Task: estimate the ML-r2SCAN result for HoCo2Ga (space group Pmma).
Answer: intrinsic resistivity at 300 K 57 μΩ·cm